- MnTi3O7 in P-1: ML-HSE06 predicted direct band gap 2.66 eV
- La2GeS4 in C2/m: ML-HSE06 predicted direct band gap 2.30 eV
- Ga3Hg3H2F14 in R-3m: ML-HSE06 predicted direct band gap 1.31 eV
- BeMoSiO6 in P1: ML-r2SCAN predicted direct band gap 3.26 eV
- AgBiSnSeS2 in P3m1: ML-r²SCAN+rVV10 predicted direct band gap 0.83 eV
- RbUVO6 in P21/c: ML-r2SCAN predicted direct band gap 2.36 eV
- CdDy2Te4 in Pnma: ML-r²SCAN+rVV10 (remark: 4f levels left out) predicted direct band gap 1.32 eV
- NaF in Cmcm: ML-HSE06+D3 predicted direct band gap 8.46 eV
- Zn2ZrGeN4 in Cc: ML-r2SCAN predicted direct band gap 2.50 eV
- Fr4PuPbF12 in P-1: ML-HSE06 predicted direct band gap 3.56 eV
- MgSnAsP in I212121: ML-HSE06+D3 predicted direct band gap 1.80 eV
- Ca5Fe3H20 in I-4: ML-PBEsol predicted direct band gap 1.18 eV